O7Sb2Sn [Pnna, no. 52] / ML-HSE06 / predicted band gap 2.6 eV
F-43m SiC(110) on R-3m Ba3V2O8(01-12) / ML-r²SCAN+rVV10 with HSE06 band edges / valence offset (film less substrate) 2.7 eV